Approximate values from a learned model (not simulated directly)

## FeO12Si3Ti2 (10-14) (space group R-3c)
ML-r²SCAN results
vacuum work function: 7.0 eV

## MnSe4Te (100) (space group P2/m)
ML-r2SCAN+rVV10 results
vacuum work function: 5.6 eV

## Eu2Li3N4Nb (010) (space group C2/c)
ML-r²SCAN results
vacuum work function: 2.2 eV

## Sc2CN (space group R-3m), (0001) surface
ML-r²SCAN results
vacuum work function: 4.6 eV